These calculated values have been blurred a little, so none is exact

formula  space group  case  functional  remark  result
BN  P63/mmc  Na on interstitial sites carrying total charge +1, hexagonal  approximate r2SCAN  -  diffusion barrier (within the (0 0 1) plane) 0.26 eV
ZnSe  -  Cr on interstitial sites with charge +2, zinc-blende, unpaired electrons: 4  approximate HSE06  -  hopping barrier for long-range diffusion (in all three dimensions) 0.66 eV
InGaZnO4  -  Ge interstitial, q = +4, ordered crystalline  approximate r2SCAN  In r2SCAN a form with the displaced host atom further from the guest, or the host further rearranged, lies up to 0.9 eV below the lowest compact form  hopping barrier for long-range diffusion (along [0 1 0]) 1.23 eV
zinc-blende InP  -  interstitially diffusing Sb in charge state +3  approximate HSE06  -  migration barrier (in all three dimensions) 0.8 eV
SiC  -  Ar_int, q = 0, 3C  approximate r2SCAN  -  rate-limiting migration barrier (in all three dimensions) 1.73 eV
Au  Fm-3m  Ga_Au–V_Au pair, fcc  approximate r2SCAN  -  hopping barrier for long-range diffusion (in all three dimensions) 0.48 eV
tetragonal SrTiO3  -  Co in interstitial configuration with charge +3, unpaired electrons: 2  approximate r2SCAN  If the spin changes on the way, to 4 unpaired electrons, the barrier in HSE06 could be as low as 1.76 eV  activation energy for migration (in all three dimensions) 1.18 eV
HfO2  Pca21  N migration by the vacancy mechanism, polar orthorhombic, on O's site, paired with a vacancy of O, charge -1  approximate HSE06  The program warned of excitonic_instability at the lowest form or on the highest hop, so an electronic state may not be the lowest; At the highest saddle the closed shell isn't the lowest electronic state; If the spin changes on the way, to 2 unpaired electrons, the barrier in HSE06 could be as low as 3.03 eV  activation energy for migration (along [0 0 1]) 3.37 eV
SnO2  P42/mnm  Pt_i, q = +2, rutile  approximate r2SCAN  -  rate-limiting migration barrier (along [0 0 1]) 1.25 eV
GaSb  F-43m  Cu migration by the interstitial mechanism, zinc-blende, charge +1  approximate r2SCAN  -  migration barrier (in all three dimensions) 0.16 eV
BAs  F-43m  interstitial Ca diffusion, zinc-blende, charge +2  approximate r2SCAN  -  kinetic barrier to long-range diffusion (in all three dimensions) 2.16 eV
AlN  P63mc  migration of interstitial silicon, wurtzite, charge 0  approximate r2SCAN  -  migration barrier (within the (0 0 1) plane) 0.15 eV